Approximate values: calculated results with some random noise added.

The entry for migration of the Cu_Ta–Va_Ta pair in bcc tantalum records the approximate r2SCAN meta-GGA solute-vacancy binding energy (positive if they attract) as 0.40 eV.
Within approximate r2SCAN meta-GGA, the migration barrier (within the (0 0 1) plane) for Be migration by the interstitial mechanism in GaN (P63mc, wurtzite, charge +2) comes to about 0.46 eV.
The value we adopt for the approximate HSE06 hybrid DFT binding energy (positive if they attract) (between neutral defects) of Au on Si's site next to Sn on Si's site in diamond cubic Si (Fd-3m) is 0.29 eV.
In approximate HSE06 hybrid DFT, the segregation energy (from the interior of In0.5Ga0.5P) associated with S substituting for As or P at the In0.5Ga0.5P/GaAs(001) interface (1.56×10¹⁴ atoms/cm²) is about -0.03 eV.
